Rough figures, taken from calculations and perturbed at random

At the approximate HSE06 level, the nearest-neighbour configuration of a single Zr atom replacing Ga and Sn on the Ga sublattice in β-Ga2O3 shows a E_B (neutral) of -0.7 eV.
According to approximate HSE06, B at a site normally held by Al next to Sc at a site normally held by Al in wurtzite AlN has a neutral binding energy of 0.02 eV.